According to an ML model of a learned potential, a-Al0.47Sr0.27Si0.13La0.13O1.43 has a mass density of 3.8 g/cm^3.

According to an ML model of a learned potential, a-Ge0.42Si0.13Te0.45 has a mass density of 4.9 g/cm^3.

According to an ML model of a learned potential, a-Ge0.34Si0.11Te0.45S0.1 has a mass density of 4.7 g/cm^3.

At the ML model of a learned potential level, a-La0.13Se0.73S0.14 shows a mass density of 4.3 g/cm^3.

According to an ML model of a learned potential, amorphous tantalum lanthanum oxynitride (La/(Ta+La) = 0.12, N/(N+O) = 0.27) has a mass density of 6.1 g/cm^3.

According to an ML model of a learned potential, amorphous gallium silicon titanium yttrium oxynitride (Si/(Ga+Si+Ti+Y) = 0.43, Ti/(Ga+Si+Ti+Y) = 0.05, Y/(Ga+Si+Ti+Y) = 0.05, N/(N+O) = 0.3) has a mass density of 3.6 g/cm^3.

At the ML model of a learned potential level, amorphous Ge17As3Te80 shows a mass density of 5.4 g/cm^3.

At the ML model of a learned potential level, a-Ga0.09Ge0.08As0.19Se0.64 shows a mass density of 4.3 g/cm^3.

According to an ML model of a learned potential, a-Si0.14As0.4S0.46 has a mass density of 2.8 g/cm^3.

According to an ML model of a learned potential, a-Si0.83Sc0.17O1.92 has a mass density of 2.4 g/cm^3.

At the ML model of a learned potential level, amorphous Sb26Ge25As6Se43 shows a mass density of 5.0 g/cm^3.

At the ML model of a learned potential level, a-Sr0.49Al0.29Si0.22O1.365 shows a mass density of 3.6 g/cm^3.